Neural-network predictions for real and hypothetical materials (not first-principles results)

Compound	Symmetry	Method	Result
Mg$_{2}$N$_{7}$Ni$_{12}$	P$\bar{6}$	ML-r2SCAN	elastic constant (C13) 139 GPa
GdLaPd	Imma	ML-r2SCAN	largest atomic moment 7 μB
Bi$_{8}$Ga$_{14}$InO$_{45}$Y$_{7}$	C2/c	ML-r2SCAN	estimated band gap with spin-orbit coupling 3.0 eV
Li2BeSiO4	Pnma	ML-r2SCAN	vibrational free energy (50 K) 98 meV/atom